# Predictions of a model fitted to DFT for possibly hypothetical materials (not simulated directly)

Ho6Ga9IrRu2 (P2/m); ML-r2SCAN; ωp: 2.82 eV
Fe13Mn7O30 (P1); ML-r2SCAN+U; effective hole mass: 6.5 m_e
Ti2TaNi2Fe5 (P4/mbm, tetragonal); ML-r2SCAN; predicted band gap: 0.00 eV
SrYMgZn3IrRh3 (R3m, rhombohedral); ML-r2SCAN; G: 40.2 GPa
C14H20O8 (C2, monoclinic), (2 0 -1) surface plane; ML-r2SCAN; E_surf: 0.11 J/m²
Rb3La2AcSe6 (C2/m); ML-r2SCAN+rVV10; conduction-band effective mass: 0.66 m_e
Si2H13C17ClO4 (Pmn21, orthorhombic); ML-r2SCAN+rVV10; effective hole mass: 6.2 m_e
As2O5 (Pbam); ML-r2SCAN; static dielectric constant κ: 9.9
Rh3Sn7 (Im-3m, cubic), neutral Rh vacancy (V(Rh)), Rh-rich conditions; ML-r2SCAN; defect formation enthalpy ΔHf: 2.45 eV
Ba0.55Al0.45O1.23 glass; ML-r2SCAN (remark: a learned potential made the glass); zero-frequency dielectric constant: 13.1
CaLu3AlGeO9 (P21/c, monoclinic); ML-HSE06; predicted band gap: 5.44 eV
MnAu2Pd2 (C2/m, monoclinic); ML-r2SCAN; predicted band gap: 0.00 eV